Throughout this document, values are a machine-learned model's estimates of what the named functional would produce, not calculations or measurements. Some random noise has been added.

The pairing energy (isolated neutral defects minus neutral pair, positive if bound) for Re substituting for Hf and Te at a site normally held by O on neighbouring sites in hafnon, HfSiO4, according to estimated HSE06, is about 2.37 eV.
The value we adopt for the estimated HSE06 defect binding energy (pair and separate parts all uncharged, positive means bound) of Sb substituting for Se directly beside an extra vanadium atom between lattice sites in bulk 2H-WSe2 is about 1.6 eV.
With the estimated HSE06 functional, the neutral binding energy (referenced to the two isolated neutral defects, positive if pairing is favoured) for a single C atom replacing O as a nearest neighbour of the N_O substitutional defect in Ga2O3 works out to 0.7 eV.
For Ru on the La sublattice paired with the Ti-on-La substitution at nearest-neighbour distance in hexagonal La2O3, the estimated HSE06 pair binding strength (energy by which the neutral pair lies below its separate neutral constituents) is 1.2 eV.
The short answer is that the estimated HSE06 binding energy (energy released when two neutral defects form a neutral pair) for P on the O sublattice as a nearest neighbour of interstitial Pd in bixbyite Sc2O3 is about 4.25 eV.
With exchange and correlation described by estimated HSE06, the pair binding energy (energy of the isolated neutral defects minus that of the neutral pair) for the first-neighbour pair formed by Zr at an interstitial site and the Li-on-Ti substitution in TiO2 (I41/amd) is about 6.3 eV.
Question: For Zr at a site normally held by Ga next to As substituting for Sb in GaSb (F-43m), what is the binding energy (cost of moving the two defects far apart, all species neutral) in estimated HSE06? Answer: 0.9 eV.
In this work, the neutral-pair binding energy for the Cu interstitial in the first coordination shell of Sn occupying one Zr site in ZrSiO4 (I41/amd) at the estimated HSE06 level is about 0.60 eV.
In the estimated HSE06 description of Cu2O containing an interstitial vanadium atom and the B_i defect as nearest neighbours, the pairing energy (isolated neutral defects minus neutral pair, positive if bound) is about 1.63 eV.
Here the neutral binding energy (referenced to the two isolated neutral defects, positive if pairing is favoured) for a complex of Bi occupying one O site and one Ag atom in place of a host Sn atom at nearest-neighbour separation in SnO2 is given by estimated HSE06 as 4.50 eV.
For the pair binding energy of one Ti atom in an interstitial position directly beside Ag substituting for Y in Y2O3 (remark: all defects neutral), estimated HSE06 yields 7.02 eV.
Within estimated HSE06, the pairing energy (isolated neutral defects minus neutral pair, positive if bound) for Ag at a site normally held by Ga and the Ti interstitial on neighbouring sites in wurtzite GaN comes to about 5.02 eV.
Here the pair binding strength (energy by which the neutral pair lies below its separate neutral constituents) for one B atom in an interstitial position as a nearest neighbour of the Ba_Si substitutional defect in 3C-SiC is given by estimated HSE06 as about 2.95 eV.
